# Machine-learning estimates for materials that may not exist (not simulated directly)

compound, functional, remark, mean number of nearest neighbours around a cation
a-Zr0.39Si0.32B0.29OxNy (N/(N+O) = 0.19), ML-r2SCAN+rVV10, a learned potential made the glass, 4.5
a-W0.72Zn0.25Hf0.03O2.47, ML-r2SCAN+rVV10, a learned potential made the glass, 4.9
a-Ti0.86B0.14O1.93, ML-r2SCAN+rVV10, a learned potential made the glass, 5.3
amorphous Si₂₁.₈Sr₁₀.₉P₃.₆O₆₃.₆, ML-r2SCAN+rVV10, a learned potential made the glass, 4.8
a-Si0.8La0.12Hf0.08OxNy (N/(N+O) = 0.5), ML-r2SCAN+rVV10, a learned potential made the glass, 4.5
a-Al0.45Lu0.35Hf0.2O1.6, ML-r2SCAN+rVV10, a learned potential made the glass, 5.4
amorphous Zn71Cr29 oxide, ML-r2SCAN+rVV10, a learned potential made the glass, 4.5
amorphous Nb70Ga22Ti8 oxide, ML-r2SCAN+rVV10, a learned potential made the glass, 5.3